Machine-learning estimates, not calculations

Task: estimate the surrogate r2SCAN+rVV10 result for TiAl3 (001) on a SrMoO4 (001) substrate (remark: this method failed a lab check: work of separation).
Answer: W_sep 1.5 J/m^2

Task: estimate the surrogate r2SCAN+rVV10 result for SrRuO3 (010) on a Ni2In3 (10-10) substrate.
Answer: W_sep 2.3 J/m^2

Task: estimate the surrogate r2SCAN+rVV10 result for MgTiO3 (0001) covered by TiN (001) (remark: this method failed a lab check: a work of adhesion's change between two substrates).
Answer: W_sep 0.9 J/m^2

Q: What does surrogate r2SCAN+rVV10 give for Fe3Al2Si4 (010) on a CaSO4 (001) substrate (remark: this method failed a lab check: work of separation)?
A: The W_sep is 0.6 J/m^2.